Machine-learning estimates, not calculations

crystal, symmetry, case, functional, result
C, Fd-3m, H on C's site next to a vacancy of C, ML-estimated HSE06, Eb (energy cost of separating the pair) for H_C⁻ + V_C⁰ ⇌ (H_C–V_C)⁻ 2.96 eV
wurtzite gallium(III) nitride, #186, substitutional As on the Ga site next to a missing N atom, estimated HSE06, Eb (energy cost of separating the pair) for As_Ga⁰ + V_N⁻ ⇌ (As_Ga–V_N)⁻ 2.14 eV
o-hafnium dioxide, #29, substitutional N on the O site next to interstitial N, ML-estimated HSE06, Eb (energy cost of separating the pair) for N_O⁻ + Nᵢ⁻ ⇌ (N_O–Nᵢ)²⁻ -0.03 eV
alpha-aluminium oxide, #167, substitutional Be on the Al site next to substitutional Ge on the Al site, estimated HSE06, Eb (energy cost of separating the pair) for Be_Al⁻ + Ge_Al³⁻ ⇌ (Be_Al–Ge_Al)⁴⁻ -0.85 eV
α-germanium, -, Zn substitutional next to interstitial Li, ML-estimated HSE06, Eb (energy cost of separating the pair) for Fermi energy at the valence band edge 0.71 eV
wurtzite zinc(II) oxide, -, substitutional B on the Zn site next to a missing Zn atom, ML-predicted HSE06, Eb (energy cost of separating the pair) for B_Zn⁺ + V_Zn⁰ ⇌ (B_Zn–V_Zn)⁺ 0.75 eV
zinc-blende indium(III) phosphide, #216, substitutional Nb on the In site next to substitutional Sc on the In site, ML-predicted HSE06, Eb (energy cost of separating the pair) for Nb_In⁰ + Sc_In⁰ ⇌ (Nb_In–Sc_In)⁰ 0.03 eV
3C-SiC, F-43m, Ba on C's site next to interstitial F, surrogate HSE06, Eb (energy cost of separating the pair) for Ba_C⁺ + Fᵢ⁻ ⇌ (Ba_C–Fᵢ)⁰ 1.88 eV
cubic zinc(II) sulfide, -, interstitial H next to interstitial Li, surrogate HSE06, Eb (energy cost of separating the pair) for Fermi energy at the conduction band edge 0.77 eV
tetragonal rutile stannic oxide, -, substitutional B on the Sn site next to substitutional F on the O site, ML-estimated HSE06, Eb (energy cost of separating the pair) for B_Sn⁻ + F_O⁺ ⇌ (B_Sn–F_O)⁰ 1.15 eV
β-trisilicon tetranitride, -, substitutional Al on the Si site next to substitutional Nb on the Si site, estimated HSE06, Eb (energy cost of separating the pair) for Al_Si⁰ + Nb_Si⁺ ⇌ (Al_Si–Nb_Si)⁺ 0.12 eV
rhombohedral lanthanum aluminum oxide, #167, substitutional Be on the Al site next to substitutional Ge on the Al site, estimated HSE06, Eb (energy cost of separating the pair) for Fermi energy at the conduction band edge 0.12 eV
wurtzite aluminium nitride, -, substitutional Sc on the Al site next to interstitial vanadium, estimated HSE06, Eb (energy cost of separating the pair) for Sc_Al⁰ + vanadiumᵢ²⁺ ⇌ (Sc_Al–vanadiumᵢ)²⁺ 0.29 eV
α-quartz silicon dioxide, -, substitutional C on the O site next to interstitial Li, ML-HSE06, Eb (energy cost of separating the pair) for C_O²⁺ + Liᵢ⁺ ⇌ (C_O–Liᵢ)³⁺ -1.64 eV
monoclinic zirconium oxide, -, substitutional Cl on the O site next to substitutional In on the Zr site, estimated HSE06, Eb (energy cost of separating the pair) for Cl_O⁰ + In_Zr⁻ ⇌ (Cl_O–In_Zr)⁻ 0.8 eV
elemental silicon-I, -, interstitial Li next to interstitial Ni, ML-predicted HSE06, Eb (energy cost of separating the pair) for Fermi energy at the valence band edge 0.08 eV
zinc-blende gallium(III) phosphide, -, substitutional Cu on the Ga site next to substitutional K on the Ga site, estimated HSE06, Eb (energy cost of separating the pair) for Cu_Ga⁰ + K_Ga⁰ ⇌ (Cu_Ga–K_Ga)⁰ 0.87 eV
CuAu-type InGaAs₂, -, "substitutional Sc on the In site next to interstitial H, an ordered alloy", ML-predicted HSE06, Eb (energy cost of separating the pair) for Fermi energy at mid-gap 0.15 eV
beta-Ga2O3, C2/m, Al on Ga's site next to Mn on Ga's site, ML-predicted HSE06, Eb (energy cost of separating the pair) for Al_Ga⁰ + Mn_Ga⁻ ⇌ (Al_Ga–Mn_Ga)⁻ -0.01 eV
2H-molybdenum(IV) sulfide, -, missing Mo atom next to interstitial O, ML-predicted HSE06, Eb (energy cost of separating the pair) for V_Mo⁰ + Oᵢ⁰ ⇌ (V_Mo–Oᵢ)⁰ 1.03 eV
zinc-blende gallium(III) arsenide, #216, substitutional Be on the Ga site next to interstitial H, ML-HSE06, Eb (energy cost of separating the pair) for Be_Ga⁻ + Hᵢ⁻ ⇌ (Be_Ga–Hᵢ)²⁻ -0.12 eV
bixbyite indium sesquioxide, -, substitutional K on the In site next to interstitial Mn, ML-HSE06, Eb (energy cost of separating the pair) for K_In²⁻ + Mnᵢ²⁺ ⇌ (K_In–Mnᵢ)⁰ 2.08 eV
HfZrO4, Pc, "Ba on Hf's site next to S on O's site, an ordered alloy", ML-HSE06, Eb (energy cost of separating the pair) for Ba_Hf²⁻ + S_O²⁺ ⇌ (Ba_Hf–S_O)⁰ 1.56 eV
cubic yttrium(III) oxide, -, substitutional F on the O site next to interstitial Cu, ML-HSE06, Eb (energy cost of separating the pair) for F_O⁻ + Cuᵢ⁻ ⇌ (F_O–Cuᵢ)²⁻ 0.54 eV